## (001)-oriented La4Zr11S22 surface in #12
ML-r2SCAN meta-GGA results
work function: 3.5 eV

## Zr5Ca6 in P-3m1, (10-10) surface
ML-DFT (PBEsol) results
work function: 2.9 eV